These calculated values have been blurred a little, so none is exact

Calculations on a substitutional gallium impurity at the aluminum site adjacent to an aluminum vacancy defect in corundum (aluminum oxide) with approximate HSE06 (remark: Ga_Al–v_Al(+2) can rearrange into a lower defect; Ga_Al–v_Al(+1) can rearrange into a lower defect; Ga_Al–v_Al can rearrange into a lower defect) yield a transition level above valence band (+2/+1) of 0.89 eV.
Calculations on F on O's site next to Ge on Zr's site in monoclinic ZrO2 (space group P21/c) with approximate HSE06 yield a binding energy (positive if they attract) (Fermi level at mid-gap) of 0.22 eV.
With approximate HSE06, we obtain for a substitutional aluminum impurity at the gallium site adjacent to a substitutional nitrogen impurity at the oxygen site in beta-gallium(III) oxide (space group C2/m) a binding energy (positive if they attract) (Fermi level at mid-gap) of -0.12 eV.
Calculations on a substitutional fluorine impurity at the carbon site adjacent to a substitutional germanium impurity at the silicon site in 4H-silicon carbide with approximate HSE06 yield a binding energy (positive if they attract) (Fermi level at the conduction band's bottom) of 0.53 eV.
With approximate HSE06, we obtain for Mg on B's site next to a vacancy of B in h-BN (space group P63/mmc) (remark: Mg_B–v_B(0) can rearrange into a lower defect; Mg_B–v_B(0) has rearranged away from the named sites; Mg_B–v_B can rearrange into a lower defect; v_B can rearrange into a lower defect) a binding energy (positive if they attract) (between neutral defects) of 2.93 eV.
With approximate HSE06, we obtain for a substitutional nitrogen impurity at the oxygen site adjacent to a substitutional silicon impurity at the hafnium site in orthorhombic hafnia (HfO₂) (space group Pca2₁) (remark: some electrons of N_O–Si_Hf(-2) may be the host's own) a transition level above valence band (-1/-2) of 4.61 eV.
With approximate HSE06, we obtain for a substitutional gallium impurity at the aluminum site adjacent to a substitutional yttrium impurity at the aluminum site in wurtzite aluminum nitride a binding energy (positive if they attract) (between neutral defects) of -0.29 eV.
Calculations on diffusion of oxygen-site carbon via oxygen vacancies in α-quartz silicon dioxide (space group P3₂21) (net charge 0, unpaired electrons: 2) with approximate HSE06 (remark: The r2SCAN search in the smaller supercell gave a path whose top lies 0.2 eV above this path's highest saddle in that same cell) yield a migration barrier (in all three dimensions) of 4.77 eV.
With approximate HSE06, we obtain for substitutional germanium adjacent to substitutional sulfur in c-silicon a binding energy (positive if they attract) (Fermi level at the conduction band's bottom) of 0.36 eV.
With approximate HSE06, we obtain for a substitutional fluorine impurity at the oxygen site adjacent to a hydrogen interstitial defect in bromellite (beryllia) a binding energy (positive if they attract) (F_O(+1) + H_i(+1) → F_O–H_i(+2)) of -1.24 eV.
With approximate HSE06, we obtain for N on O's site in wurtzite ZnO (space group P63mc) a transition level below conduction band (0/-1) of 0.87 eV.
With approximate r2SCAN, we obtain for oxygen interstitial migration in ordered zinc-blende Si₀.₅Ge₀.₅ (space group F-43m) (net charge 0) (remark: The final single points moved r2SCAN's barrier by -0.16 eV, so it depends on the k-points, or on which electronic state a run finds) a migration barrier (in all three dimensions) of 1.94 eV.
With approximate HSE06, we obtain for a substitutional carbon impurity at the nitrogen site adjacent to the gallium self-interstitial in wurtzite gallium(III) nitride (space group P6₃mc) a binding energy (positive if they attract) (C_N(-1) + Ga_i(+3) → C_N–Ga_i(+2)) of 2.09 eV.
With approximate HSE06, we obtain for a substitutional aluminum impurity at the titanium site adjacent to a substitutional fluorine impurity at the oxygen site in rutile titania (space group P4₂/mnm) (remark: sensitive to the host's soft mode) a binding energy (positive if they attract) (Fermi level at the host's own trapped electron's level) of -0.03 eV.
With approximate HSE06, we obtain for a substitutional nitrogen impurity at the oxygen site adjacent to a substitutional sodium impurity at the copper site in cuprite (copper(I) oxide) a transition level below conduction band (0/-1) of 0.26 eV.
With approximate HSE06, we obtain for indium interstitial migration in zircon-type hafnium orthosilicate (space group I4₁/amd) (singly positive) a migration barrier (along [0 0 1]) of 0.2 eV.
Calculations on a substitutional nitrogen impurity at the oxygen site adjacent to a substitutional nitrogen impurity at the oxygen site in alpha-quartz germania with approximate HSE06 yield a binding energy (positive if they attract) (N_O(-1) + N_O(-1) → N_O–N_O(-2)) of -0.99 eV.
With approximate HSE06, we obtain for Ga on Zn's site next to Hf on In's site in InGaZnO4 (space group P2/m) (an ordered alloy) a binding energy (positive if they attract) (Fermi level at the valence band's top) of -0.05 eV.
Calculations on a tellurium vacancy defect adjacent to a hydrogen interstitial defect in zinc-blende ZnTe with approximate HSE06 (remark: v_Te–H_i can rearrange into a lower defect; v_Te can rearrange into a lower defect) yield a binding energy (positive if they attract) (v_Te(0) + H_i(+1) → v_Te–H_i(+1)) of 1.99 eV.
With approximate HSE06, we obtain for C on P's site next to Zn on In's site in zinc-blende InP (space group F-43m) a binding energy (positive if they attract) (C_P(-1) + Zn_In(-1) + h⁺ → C_P–Zn_In(-1)) of -0.28 eV.
With approximate HSE06, we obtain for La on Zr's site next to N on O's site in HfZrO4 (space group Pc) (an ordered alloy) a transition level above valence band (+1/0) of 2.66 eV.
Calculations on a hydrogen interstitial defect in cubic boron arsenide with approximate HSE06 yield a transition level above valence band (0/-1) of 1.01 eV.
With approximate HSE06, we obtain for a substitutional boron impurity at the magnesium site adjacent to a substitutional boron impurity at the magnesium site in periclase (magnesia) a binding energy (positive if they attract) (between neutral defects) of 4.79 eV.
With approximate HSE06, we obtain for a substitutional magnesium impurity at the scandium site adjacent to a hydrogen interstitial defect in bixbyite scandia (remark: the host may rearrange around Mg_Sc(+1)) a binding energy (positive if they attract) (Fermi level at the host's own trapped hole's level) of 0.01 eV.
With approximate HSE06, we obtain for Zn on Ga's site next to a vacancy of Sb in zinc-blende GaSb (space group F-43m) (remark: the host may rearrange around Zn_Ga–v_Sb(-2)) a transition level above valence band (0/-2) of 0.51 eV.
Calculations on manganese interstitial migration in zinc-blende gallium(III) arsenide (space group F-43m) (doubly positive, unpaired electrons: 5) with approximate HSE06 yield a migration barrier (in all three dimensions) of 1.13 eV.
Calculations on B on Si's site next to Ge on Si's site in β-Si3N4 (space group P63/m) with approximate HSE06 (remark: some electrons of B_Si–Ge_Si(-3) may be the host's own) yield a transition level below conduction band (-1/-3) of 0.7 eV.
With approximate HSE06, we obtain for a substitutional fluorine impurity at the oxygen site adjacent to a substitutional phosphorus impurity at the silicon site in zircon (ZrSiO₄) a binding energy (positive if they attract) (between neutral defects) of 3.25 eV.
Calculations on chromium interstitial migration in orthorhombic disilicon dinitride oxide (space group Cmc2₁) (doubly positive, unpaired electrons: 4) with approximate HSE06 yield a migration barrier (along [0 0 1]) of 0.11 eV.
With approximate HSE06, we obtain for a substitutional fluorine impurity at the oxygen site adjacent to a substitutional zinc impurity at the tin site in rutile stannic oxide a binding energy (positive if they attract) (between neutral defects) of 3.01 eV.